Predictions of a model fitted to DFT for materials that may not exist.

We ran ML-r2SCAN+rVV10 with HSE06 band edges on Al on Ge's site in GeSe (space group Pnma) (remark: further charges may be stable) and found that its (-/0) defect level above the top of the valence band is 0.83 eV.
When S substituting for F (S_F) in orthorhombic PdF4 (space group Fdd2, orthorhombic) is calculated with ML-hybrid DFT (HSE06) (remark: further charges may be stable), the (-/0) defect level above the top of the valence band is 2.86 eV.
We ran ML-hybrid DFT (HSE06) on As substituting for O (As_O) in orthorhombic Ba(OH)Br (space group Pnma, orthorhombic) (remark: further charges may be stable) and found that its (-/0) defect level above the top of the valence band is 3.52 eV.
We ran ML-r2SCAN with HSE06 band edges on Co substituting for Zr (Co_Zr) in trigonal ZnZrN2 (space group P3m1, trigonal) (remark: further charges may be stable) and found that its (-/0) defect level above the top of the valence band is 0.69 eV.
When H vacancy in Cs2BeH4 (space group Pnma) is calculated with ML-DD-RSH-CAM (remark: further charges may be stable), the (-/0) defect level above the top of the valence band is 6.11 eV.
We ran ML-hybrid DFT (HSE06) on a Ca-site vacancy (V_Ca) in tetragonal CaZnAsF (space group P4/nmm, tetragonal) (remark: further charges may be stable) and found that its (-/0) defect level above the top of the valence band is 0.00 eV.
When a Pd-site vacancy (V_Pd) in trigonal Pd3As2S8 (space group P-3m1, trigonal) is calculated with ML-hybrid DFT (HSE06) (remark: further charges may be stable), the (-/0) defect level above the top of the valence band is 1.01 eV.
When Mn on Zn's site in CaZnSi2O6 (space group C2/c) is calculated with ML-DD-RSH-CAM (remark: further charges may be stable), the (-/0) defect level above the top of the valence band is 7.48 eV.
We ran ML-r2SCAN with HSE06 band edges on W substituting for Sn (W_Sn) in monoclinic Ca2PtSnO6 (space group P21/c, monoclinic) (remark: further charges may be stable) and found that its (-/0) defect level above the top of the valence band is 2.59 eV.
We ran ML-hybrid DFT (HSE06) on vanadium substituting for As in orthorhombic KSn3As3 (space group Pnma, orthorhombic) (remark: further charges may be stable) and found that its (-/0) defect level above the top of the valence band is 0.48 eV.
When a Ru-site vacancy (V_Ru) in tetragonal Be3Ge4As2P6Ru (space group I-42d, tetragonal) is calculated with ML-hybrid DFT (HSE06) (remark: further charges may be stable), the (-/0) defect level above the top of the valence band is 0.69 eV.
We ran ML-r2SCAN+rVV10 with HSE06 band edges on Co on Al's site in AgAlP2S6 (space group Fdd2) (remark: further charges may be stable) and found that its (-/0) defect level above the top of the valence band is 1.14 eV.
We ran ML-r2SCAN+rVV10 with HSE06 band edges on N on S's site in Ag2In2SSe3 (space group C2) (remark: further charges may be stable) and found that its (-/0) defect level above the top of the valence band is 0.38 eV.
When a Hg-site vacancy (V_Hg) in tetragonal Zn3Cd4HgS8 (space group P41, tetragonal) is calculated with ML-hybrid DFT (HSE06) (remark: further charges may be stable), the (-/0) defect level above the top of the valence band is 0.79 eV.
We ran ML-hybrid DFT (HSE06) on Mg on In's site in In2Si2O7 (space group C2/m) (remark: further charges may be stable) and found that its (-/0) defect level above the top of the valence band is 0.97 eV.
We ran ML-r2SCAN+rVV10 with HSE06 band edges on Se on P's site in P (space group P-1) (remark: further charges may be stable) and found that its (-/0) defect level above the top of the valence band is 1.74 eV.
We ran ML-r2SCAN with HSE06 band edges on Br substituting for S (Br_S) in orthorhombic AgNiSbS3 (space group P212121, orthorhombic) (remark: further charges may be stable) and found that its (-/0) defect level above the top of the valence band is 1.48 eV.
When Sb on S's site in NaY2Mg2AsS4 (space group C2/m) is calculated with ML-r2SCAN+rVV10 with HSE06 band edges (remark: further charges may be stable), the (-/0) defect level above the top of the valence band is 0.45 eV.
When Mo vacancy in Tl2MoSe4 (space group P31m) is calculated with ML-DD-RSH-CAM (remark: further charges may be stable), the (-/0) defect level above the top of the valence band is 0.75 eV.
We ran ML-r2SCAN+rVV10 with HSE06 band edges on O substituting for P (O_P) in tetragonal CaGe2P2 (space group P42mc, tetragonal) (remark: further charges may be stable) and found that its (-/0) defect level above the top of the valence band is 0.52 eV.
When C substituting for As (C_As) in tetragonal AgCaAsO4 (space group I-4, tetragonal) is calculated with ML-r2SCAN with HSE06 band edges (remark: further charges may be stable), the (-/0) defect level above the top of the valence band is 1.87 eV.
We ran ML-hybrid DFT (HSE06) on N substituting for Se (N_Se) in orthorhombic KAuSe (space group Cmcm, orthorhombic) (remark: further charges may be stable) and found that its (-/0) defect level above the top of the valence band is 1.73 eV.
We ran ML-r2SCAN+rVV10 with HSE06 band edges on Cl substituting for Zn (Cl_Zn) in tetragonal Cu2ZnGeSe4 (space group I-42m, tetragonal) (remark: further charges may be stable) and found that its (-/0) defect level above the top of the valence band is 0.38 eV.
We ran ML-DD-RSH-CAM on Tb substituting for W (Tb_W) in triclinic Li2W2O7 (space group P-1, triclinic) (remark: further charges may be stable; 4f levels left out) and found that its (-/0) defect level above the top of the valence band is 3.57 eV.
When Si on S's site in C12H4O2S5 (space group P-1) is calculated with ML-r2SCAN with HSE06 band edges (remark: further charges may be stable), the (-/0) defect level above the top of the valence band is 1.56 eV.
When Al on Ge's site in GeOTe (space group P213) is calculated with ML-r2SCAN with HSE06 band edges (remark: further charges may be stable), the (-/0) defect level above the top of the valence band is 0.16 eV.
We ran ML-r2SCAN with HSE06 band edges on Ni substituting for Pt (Ni_Pt) in cubic Mg2Pt3O8 (space group P4332, cubic) (remark: further charges may be stable) and found that its (-/0) defect level above the top of the valence band is 1.42 eV.
When Li substituting for Be (Li_Be) in orthorhombic BeSiAsP (space group I212121, orthorhombic) is calculated with ML-hybrid DFT (HSE06) (remark: further charges may be stable), the (-/0) defect level above the top of the valence band is 0.05 eV.
We ran ML-r2SCAN with HSE06 band edges on a Tl-site vacancy (V_Tl) in orthorhombic K8AlTl7Se21S3 (space group Cmc21, orthorhombic) (remark: further charges may be stable) and found that its (-/0) defect level above the top of the valence band is 0.41 eV.
When Sb substituting for Sn (Sb_Sn) in orthorhombic ScSnNbO6 (space group Pbca, orthorhombic) is calculated with ML-hybrid DFT (HSE06) (remark: further charges may be stable), the (-/0) defect level above the top of the valence band is 4.13 eV.
We ran ML-hybrid DFT (HSE06) on Ni on Bi's site in LaBiOS2 (space group Pmn21) (remark: further charges may be stable) and found that its (-/0) defect level above the top of the valence band is 0.11 eV.
We ran ML-hybrid DFT (HSE06) on a Mg antisite on the Y site (Mg_Y) in rhombohedral YMg2CuSe4 (space group R3m, rhombohedral) (remark: further charges may be stable) and found that its (-/0) defect level above the top of the valence band is 0.08 eV.